Approximate values from a learned model for possibly hypothetical materials (not first-principles results):

ML-r2SCAN+rVV10 run on Cd4Se3S (P-43m, No. 215) finished: Young's modulus = 40.1 GPa
ML-r2SCAN+rVV10 shifted to the HSE06 gap run on Nd3O2Br5 (Pnma, No. 62) finished: refractive index at long wavelengths = 2.01
ML-r2SCAN run on CuMgCr4S8 (F-43m, No. 216) finished: spin polarisation at Fermi level = 97 %
ML-r2SCAN+rVV10 run on Mg4Mo2Se3S5 (P6_3mc, No. 186) finished: net moment = 0.000 μB/atom